## NbAu2(10-10) (P6/mmm)/PbS(100) (Fm-3m)
ML-r2SCAN+rVV10 results
shortest distance across the interface: 2.40 Å

## Fddd Ag2SeO4(001) on Im-3 CoSb3(110)
ML-r2SCAN+rVV10 results
shortest distance across the interface: 1.95 Å

## AlF3(01-12) (R-3c)/SiO2(10-10) (P3_221)
ML-r2SCAN+rVV10 results
shortest distance across the interface: 1.63 Å

## YAlO3(100) (Pnma)/PtO2(100) (Pnnm)
ML-r2SCAN+rVV10 results
shortest distance across the interface: 1.93 Å

## W5Si3(110) (I4/mcm)/Lu(0001) (P6_3/mmc)
ML-r2SCAN+rVV10 results
shortest distance across the interface: 2.76 Å

## InGa3N4(010) (Cm) [wurtzite (11-20)]/Cr3Si(100) (Pm-3n)
ML-r2SCAN+rVV10 results
shortest distance across the interface: 1.83 Å

## P4/mmm TaRu(101) on Fm-3m NaCl(100)
ML-r2SCAN+rVV10 results
shortest distance across the interface: 2.67 Å

## FeSn2(110) (I4/mcm)/InTaO4(110) (P2/c)
ML-r2SCAN+rVV10 results
shortest distance across the interface: 2.02 Å

## CdSe(0001)A (P6_3mc)/Ni3P(101) (I-4), lattice match 2
ML-r2SCAN+rVV10 results
shortest distance across the interface: 2.30 Å

## Lu2O3(110) (Ia-3)/Ge(110) (Fd-3m)
ML-r2SCAN+rVV10 results
shortest distance across the interface: 1.89 Å

## NiSi(011) (Pnma)/CaSc2O4(001) (Pnma)
ML-r2SCAN+rVV10 results
shortest distance across the interface: 1.69 Å

## SrTiO3(100) (Pm-3m)/MoO3(100) (Pnma)
ML-r2SCAN+rVV10 results
shortest distance across the interface: 2.37 Å

## R-3c AlF3(01-12) on P-4m2 AlGaAs2(100) [zincblende (110)]
ML-r2SCAN+rVV10 results
shortest distance across the interface: 1.85 Å

## Pr2O3(110) (Ia-3)/ZrO2(111) (Fm-3m)
ML-r2SCAN+rVV10 results
shortest distance across the interface: 2.00 Å

## LiPd(10-10) (P-6m2)/K2SO4(010) (Pnma)
ML-r2SCAN+rVV10 results
shortest distance across the interface: 1.95 Å

## Pt(100) (Fm-3m)/Sr2Sn(001) (Pnma)
ML-r2SCAN+rVV10 results
shortest distance across the interface: 2.60 Å

## AlGaAs2(112) (P-4m2) [zincblende (110)]/NbRuSb(110) (F-43m)
ML-r2SCAN+rVV10 results
shortest distance across the interface: 2.50 Å

## Cu2MgSiS4(010) (Pmn2_1)/TcP3(100) (Pnma)
ML-r2SCAN+rVV10 results
shortest distance across the interface: 2.26 Å

## La4O4Se3(100) (Amm2)/TiNb3O6(10-11) (R-3)
ML-r2SCAN+rVV10 results
shortest distance across the interface: 1.95 Å

## PdAs2(110) (Pa-3)/SrNiF6(11-20) (R-3m)
ML-r2SCAN+rVV10 results
shortest distance across the interface: 1.84 Å

## Fe3Al(110) (Fm-3m)/Si2N2O(100) (Cmc2_1)
ML-r2SCAN+rVV10 results
shortest distance across the interface: 1.85 Å

## CaTiO3(010) (Pnma)/Ge(100) (Fd-3m)
ML-r2SCAN+rVV10 results
shortest distance across the interface: 1.92 Å

## P-3m1 NiTe2(0001) on Fm-3m NaBr(110)
ML-r2SCAN+rVV10 results
shortest distance across the interface: 3.37 Å

## Ca2PI(10-11) (R-3m)/AlInAs2(112) (P-4m2) [zincblende (110)], lattice match 2
ML-r2SCAN+rVV10 results
shortest distance across the interface: 2.46 Å